formula	symmetry	method	static relative permittivity
LaBiSbO6	C2/c, #15	ML-r²SCAN and r²SCAN+rVV10	18
AgRaNi2F8	C2/m, #12	ML-r²SCAN+U and HSE06	7
lanthanum monosilicate	C2/c, #15	ML-r2SCAN meta-GGA	14
SrPd2Ga2O8	Pnma, #62	ML-r2SCAN meta-GGA	11
IrAs3O9	P-1	ML-r²SCANh	6.2
K3TaNb2N6	P-1, #2	ML-r2SCAN meta-GGA	15
BaAl4O7	P-1, #2	ML-r2SCAN meta-GGA	9
Nd2Er3Tm3S12	C2	ML-r²SCANh	16
Ga4Se3S	P63mc	ML-r²SCAN and r²SCAN+rVV10	9
Sr4As2O	I4/mmm, #139	ML-r2SCAN meta-GGA	32
Nd3CuSnS7	P-1, #2	ML-r²SCAN and r²SCAN+rVV10	15
BaMn2S4	P2_1/m, #11	ML-r²SCANh	15
Cs2NaTlCl4	P1	ML-r2SCAN meta-GGA	8
MgCo5Ag2P3S4O29	C2	ML-r²SCAN+U and HSE06	9
Sr3CaMn2S6O2	P2, #3	ML-r2SCAN meta-GGA	17
CuTaSe2	Pnna	ML-r²SCANh	16
TiSiSe4	P-42c, #112	ML-r²SCAN and r²SCAN+rVV10	10
SrCaMo(PO4)2	P-1, #2	ML-r²SCAN+U and HSE06	9
FeSi6TaO16	C2/m, #12	ML-r²SCAN+U, with PBEsol+U's ε∞	5.9
NaHf2(AsO4)3	Cmcm	ML-r2SCAN meta-GGA	11
FeCrF5	Immm, #71	ML-r²SCAN+U, with HSE06's ε∞	6.1
VSe2F5	P-1, #2	ML-r²SCAN+U and HSE06	11
FeVO3	Pnma	ML-r²SCAN+U and HSE06	33
Bi2MgTiO6	R3	ML-r2SCAN meta-GGA	43
AlGeH3CO3	R-3, #148	ML-r2SCAN meta-GGA	4.4
LiRhP2O7	P2_1, #4	ML-r²SCANh	6.2
Rb2TiP2S6	P1, #1	ML-r²SCAN+rVV10 and HSE06	9
Ni8MnO9	P-31m	ML-r²SCAN+U, with HSE06's ε∞	13
Gd2CaZrO6	P2_1/c, #14	ML-r²SCAN, with HSE06's ε∞	28
strontium monofluorophosphate	P2_1/c, #14	ML-r2SCAN meta-GGA	7
BaCaZnSe3	Pmn21	ML-r2SCAN meta-GGA	12
Sr3WO6	C2/c	ML-r²SCAN and r²SCAN+rVV10	17